formula; symmetry; case; functional; remark; result
GdB6 on a GaP(100) substrate; -; -; ML-DFT-r2SCAN; -; interface energy 0.74 J/m²
Ce4TaNb3N8; R3; -; ML-DFT-r2SCAN; -; predicted band gap 0.00 eV
Sr5Ga2As6; Pbam; Ti_{As} center; ML-DFT-HSE06; further charges may be stable; transition level above valence band (0/-1) 0.61 eV
NaMnCuAsTe; P3m1; -; ML-DFT-r2SCAN; -; shear modulus 17.3 GPa
MgZn2Po3; Imm2; -; ML-DFT-r2SCAN; without LO-TO splitting; top optical phonon 242 cm-1
LiZnBeAlTe4; I-4; -; ML-DFT-HSE06; -; predicted band gap 2.74 eV
indium monotelluride; R-3m; F_{Te} center, in the growth that favours it most; ML-r2SCAN+rVV10 with HSE06 band edges; further charges may be stable; formation energy with Fermi level in mid gap 1.29 eV
Li2Ta2OSF8; P4/n; -; ML-r2SCANh; -; static permittivity 5.86
RbNaZn2Sb2; P-3m1; -; ML-r2SCAN+rVV10; -; bulk modulus 32.0 GPa
In0.125Ga0.875As/GaAs0.875Sb0.125 on Ge(110); -; -; ML-HSE06 with spin–orbit coupling; this method failed a lab check; electron barrier from the first layer into the second 0.10 eV
Y4CON2; I4/mmm; -; ML-DFT-r2SCAN; without LO-TO splitting; top optical phonon 497 cm-1
melt-quenched amorphous Y–Zr–O–N (23.4 at.% Y, 15.6 at.% Zr, 50.7 at.% O and 10.4 at.% N); -; -; ML-DFT-r2SCAN; a learned potential made the glass; static dielectric constant 21.8
HfPd2Ag; P4/mmm; (113) surface plane; ML-DFT-r2SCAN; -; work function 4.31 eV
Cd0.625Zn0.375Se0.125Te0.875/Hg0.625Cd0.375S0.375Te0.625 on Zn0.4375Cd0.5625Te(001); -; -; ML-HSE06 with spin–orbit coupling; this method failed a lab check; electron barrier from the first layer into the second -1.00 eV
monoclinic MoO2(10-1) contact on SrO(100); -; -; ML-r2SCAN+rVV10 with HSE06 band edges; this method failed a lab check; electron barrier 4.01 eV
Ga5Ag3W4Au2; Im-3m; (321) surface plane; ML-DFT-r2SCAN; -; surface energy 1.40 J/m2